ordered Hg0.75Zn0.25S (space group P-43m), lanthanum at the mercury position, under the most favorable growth conditions for the defect by ML-r2SCAN+rVV10 with HSE06 band edges (remark: further charges may be stable) -> defect formation energy E^f for a mid-gap Fermi level 0.84 eV